formula; symmetry; case; functional; remark; result
InxGa1−xAs (x = 0.5625)/AlAs1−xSbx (x = 0.5625) heterojunction, coherently strained to (110)-oriented GaAs; -; -; ML-HSE06 + SOC; this method failed a lab check; electron barrier from the first layer into the second 0.24 eV
HfMoO8Y2; #82; -; ML-DFT (r2SCAN); without LO-TO splitting; highest zone-center phonon 826 cm⁻¹
a-Al0.54Sc0.26Y0.2O0.462N0.692; -; -; ML-r2SCAN+rVV10; a learned potential made the glass; Young's modulus 154 GPa
AlVO4; I-4; (130) surface, from the bulk band edges; ML-DFT (r2SCAN); -; ionization energy 8.88 eV